Predictions of a model fitted to DFT for known or invented materials

Co12Rh3Pt in P6_3mc, No. 186; ML-DFT (r2SCAN); interband imaginary permittivity ε″ at 3 eV: 16.8